Compound & Space group & Case & Theory & Remark & Result \\
\hline
La₇Ga₁₃Pd₉AuSe₃ & R3m, rhombohedral & - & ML-r2SCAN & - & bulk modulus of elasticity 93 GPa \\
SrSn(BO₃)₂ & R3̄, rhombohedral & - & ML-r2SCAN & - & TD 499 K \\
ScMgRhCu & F-43m & - & ML-r2SCAN & - & imaginary part of the interband dielectric function at 1 eV 19.9 \\
LaYSc₂ZnAgPt₂ & F4̄3m, cubic & - & ML-r2SCAN & - & visible light transmittance of a 10 nm film 45.5 % \\
BaSn₂O₂S & P2₁/m, monoclinic & - & ML-r2SCAN+rVV10 & - & spacing of the two lowest CBs 0.22 eV \\
DySiB2IrRu & I-4m2 & - & ML-r2SCAN & - & lowest plasmon energy 19.4 eV \\
Sr2Lu2O5 & Pbam & - & ML-HSE06 & - & birefringence Δn 0.034 \\
La₃Mg₇Pt₄ & C2/m, monoclinic & - & ML-r2SCAN & - & imaginary part of the relative permittivity at 633 nm 14.9 \\
TiRhPt₃ & C2/m, monoclinic & - & ML-r2SCAN & - & electronic density of states at the Fermi level N(EF) 0.84 per eV per atom \\
Cu₈NiIn₇Te₁₆ & P4̄, tetragonal & - & ML-r2SCAN & - & D_calc 6.02 g/cm³ \\
ordered In₀.₅Ga₀.₅P & I4̄2d, tetragonal & gallium-site silicon, at the allowed chemical potentials that minimize its formation energy & ML-r2SCAN with HSE06 band edges & further charges may be stable & defect formation energy ΔHD,q (q = +1, EF = EV) -0.85 eV \\
ThGa₂Fe₅Ni₂IrPt & P3m1, trigonal & - & ML-r2SCAN & - & magnetization 1.029 T \\